Properties predicted by machine learning for materials that may not exist (not calculations)

We ran ML-r2SCAN on the Mn–Nd antisite pair in Mn2NdSi2 [I4/mmm, no. 139] (charge: 0) and found that its defect formation energy E_form of a closely spaced antisite pair is 4.00 eV.

When the point defect Li(Mg) in γ-Mg2SiO4 is calculated with ML-r²SCAN with HSE06 band edges (remark: further charges may be stable), the (0/-1) defect level above the top of the valence band is 1.80 eV.

When the NbSn2/SiGe(001) interface is calculated with ML-r²SCAN with HSE06 band edges (remark: this method failed a lab check), the φBn is 0.70 eV.

We ran ML-r2SCAN on the (121) surface of Pt2Rh [Immm] and found that its vacuum work function is 5.47 eV.